ML-r2SCAN+rVV10 with HSE06 band edges predicts that Pnma SrZrO3(010) on I-42d GeO2(001) has a VBM of the film relative to the substrate of 1.72 eV.
ML-r2SCAN+rVV10 with HSE06 band edges gives a trirutile MgSb₂O₆(001)/tetragonal AgInS₂(110) stack a VBM of the film relative to the substrate of -1.73 eV.
ML-r2SCAN+rVV10 with HSE06 band edges predicts that a cubic LiBr(110)/cubic AgCl(100) stack has a VBM of the film relative to the substrate of -0.76 eV.
ML-r2SCAN+rVV10 with HSE06 band edges gives Pa-3 PtP2(110) on Ibam SiS2(110) a VBM of the film relative to the substrate of 1.65 eV.